Estimates, from a fitted model

Columns: ML-estimated Debye θ [K]; ML-estimated melting point [K]
Sr2CuTe0.16W0.84O6, 370, 1915
MoNbSe4, 230, 1469
Mg3NiPtO6, 510, 1978
Ba2CuTe0.64W0.36O6, 350, 1741
Si2Ir2Ru, 340, 1871
Co2BaGe9, 320, 1044
Rh5La, 320, 1994
Ni12Ho2As7, 340, 1484
Sr8Ga9.7Si36.3, 400, 1099
Ta0.09Cr1.98Ti0.81Mo0.12, 500, 1862
Lu0.2Sc0.8MnSi, 440, 1743
AgTlHg, 110, 532
Nb0.14Ti0.86Se2, 230, 1424
La2S7Ir2 (Fd-3m, no. 227), 300, 1698
CuGaZnSe3, 260, 1332
Mg0.4Bi1.6Rh3.5S2, 230, 1304